Estimated by a model fitted to DFT

Q: What does ML-estimated r2SCAN+rVV10 give for TiAl(101) on CoSi2(111) (fluorite structure) (remark: this method has passed no lab check, and failed one on pairs that react)?
A: The interfacial work of separation is 3.5 J m-2.

Task: estimate the ML-estimated r2SCAN+rVV10 result for Fm-3m ThN(100) on R-3c Cr2O3(0001) (remark: this method failed a lab check: work of separation).
Answer: interfacial work of separation 3.6 J m-2